Estimates for ideal, clean interfaces

At the surrogate r2SCAN+rVV10 level, bcc Ta (110) on monoclinic CaGa<sub>4</sub>O<sub>7</sub> (100) (remark: this method failed a lab check: work of separation) shows a work of interfacial separation of 3 J/m^2.
According to surrogate r2SCAN+rVV10, F-43m ScNiSb(110) on F-43m ZnTe(110) has a work of interfacial separation of 1.7 J/m^2.